Rough figures, taken from calculations and perturbed at random.

Approximate HSE06 | N on O's site next to a vacancy of O in monoclinic HfO2 (P21/c) | pair binding energy (N(O) (q = -1) + Va(O) (q = -1) -> (N(O)–Va(O)) (q = -2), positive if bound) | about 0.06 eV
The approximate r2SCAN functional places the triple donor level (3+/2+) above Ev for Ga on Al's site next to interstitial Cu in α-Al2O3 (R-3c) at 0.90 eV.
For B on C's site next to Mg on Si's site in 4H-SiC (P63mc) (remark: B_C–Mg_Si can rearrange into a lower defect), we find the approximate r2SCAN triple acceptor level (2-/3-) above Ev to be 2.54 eV.
In this work, the (2 0 -1) in-plane migration barrier (upper bound) for Pt hopping between interstitial positions in θ-aluminum(III) oxide (charge state +2) at the approximate r2SCAN level is about 2.52 eV.
Going by approximate HSE06, the pair binding energy (Fermi level at the host's own trapped hole's level, positive if bound) for the Ta–Sc complex (Ta(Hf)–Sc(Hf)) in ordered Hf0.5Zr0.5O2 (Pc, ordered alloy structure) (remark: the host may rearrange around Sc_Hf(+1)) should be about -0.1 eV.
Note on Pnma YAlO3(100) deposited on Fm-3m ZrO2(110): CBO (YAlO3 relative to ZrO2) with approximate r2SCAN+rVV10 with HSE06 band edges is about 0.56 eV.
Going by approximate HSE06, the double acceptor level (-/2-) above Ev for Ca on Al's site next to Mg on Al's site in alpha-Al2O3 (R-3c) should be about 1.83 eV.
